Estimates, from a fitted model

# ML-estimated Vickers hardness [gigapascals]; ML-estimated modulus of elasticity [GPa]; ML-estimated Hill shear modulus [GPa]; ML-estimated mean atomic volume [Å³]; ML-estimated highest Raman-active frequency [wavenumbers]
In12S: 0.58, 27.2, 10, 27, 170
SmFe2Ge1.8Si0.2: 4.90, 141, 53, 16.7, 320
Co₂.₆₈₉Rh₀.₀₁₂Fe₀.₃₁Ni₀.₉₆₂Cu₀.₀₂₇: 1.87, 210, 80, 11.2, 290
Ti3Au0.94Li0.06: 7.1, 175, 65, 16.6, 320
CoS₉: 1.49, 25.2, 10, 23, 540
Ta₀.₉₉Eu₀.₀₁: 1.23, 178, 68, 18.2, 170
BaLa₂Se₄: 2.34, 70, 27, 29, 200
NaH2As0.2P0.8O4: 1.61, 46.2, 18, 10.8, 2700
CNi₂: 7.2, 189, 72, 9.2, 740
As₃CeZn₃: 3.79, 93, 37, 21, 250
Tb2MgSi2: 6.3, 147, 62, 22, 340
Ag₀.₈₅Li₀.₁₅AlS₂: 2.37, 55, 20, 21, 480
Ho₂O₇Pt₂: 12.5, 232, 90, 11.9, 690
Cu₂₂Mg₂P₂Sb₆Yb: 3.89, 96, 35, 15.1, 300
Tl4RhAs3: 2.03, 52, 20, 24, 220
CeFe₂Si₂: 7.9, 177, 68, 16.1, 410